Estimates, from a fitted model

Columns: ML-estimated thermal conductivity [W/m·K]; ML-estimated formation enthalpy [eV/atom]; ML-estimated Debye temperature [K]; ML-estimated highest zone-center phonon frequency [cm⁻¹]; ML-estimated atomic volume [Å³]
Rb₅GeAs₃ is 0.72 -0.52 149 270 35
Sc11Ta3O24 is 2.41 -3.7 569 862 11.6
ZnSiAs₄Al₂ is 14.5 -0.41 364 421 22
Fe₂VIn is 14.8 -0.05 381 289 13.6
LaSbSe₂S (P4/nmm, #129) is 1.02 -1.3 212 260 27
Ag₉TlS₅ is 0.219 -0.14 150 294 20
Zr1.0976Hf0.0224Ir0.98Sb0.9 (F-43m) is 7.5 -1.0 289 218 20
ordered Hg₀.₅Mg₀.₅Te is 1.11 -0.57 155 256 33
N₁₄Cr₄Br₃ is 6.1 -0.01 299 1558 15.6
SnS₃ is 2.78 -0.49 239 441 23
MnTb₆Sb₂ is 1.58 -0.69 218 178 27
BaAg2SnTe4 is 0.480 -0.64 142 188 33
Sc₂Ge₂O₇ (scandium pyrogermanate) is 7.2 -2.9 564 953 12.1
Bi₂GdCs₃Cl₁₂ is 0.397 -1.9 141 278 33
ZnCaAsBr is 1.64 -1.3 244 251 25
NbIn₃O₇ is 2.08 -2.2 437 842 12.2